Machine-learning estimates, not calculations

We ran ML-predicted HSE06 on a complex of a single Ti atom replacing Zr and Y at a site normally held by Zr at nearest-neighbour separation in HfZrO4 [Pc] (an ordered alloy) (remark: shallow levels aren't counted) and found that its ε(+1/0) above the valence band maximum is 0.59 eV.

We ran surrogate HSE06 on the Lu_Al-Cu_i complex in α-Al2O3 (remark: shallow levels aren't counted) and found that its ε(+3/+2) above the valence band maximum is 0.82 eV.

When Nb on the Ga sublattice and the Cu_Ga substitutional defect side by side in β-Ga2O3 is calculated with surrogate HSE06 (remark: shallow levels aren't counted), the ε(0/-1) above the valence band maximum is 3.48 eV.

When Ga on O's site next to Y on Si's site in alpha-quartz SiO2 [P3221] is calculated with estimated HSE06 (remark: shallow levels aren't counted), the energy of the -1/-2 transition above the valence band top is 6.21 eV.

When a complex of As replacing a Si atom and a La_Si substitution in β-Si3N4 [P63/m] is calculated with ML-HSE06 (remark: shallow levels aren't counted), the location of ε(+2/+1) above the valence band edge is 0.09 eV.

We ran ML-HSE06 on Sc at a site normally held by Hf adjacent to interstitial N in monoclinic HfO2 (remark: shallow levels aren't counted) and found that its ε(+2/+1) referenced to the valence band edge is 1.41 eV.

When Na on C's site next to Sc on Si's site in 4H-SiC is calculated with ML-HSE06 (remark: shallow levels aren't counted), the ε(-1/-2) above the valence band maximum is 2.1 eV.

We ran surrogate HSE06 on the Ca_Zr-Fe_i complex in monoclinic ZrO2 (remark: shallow levels aren't counted) and found that its -1/-2 level, VBM-referenced is 4.2 eV.